| Crystal | Theory | Unrelaxed separation energy per unit area [J m-2] |
|---|---|---|
| Fe(110)/GaS monolayer junction | ML-r²SCAN+rVV10 | 1.14 |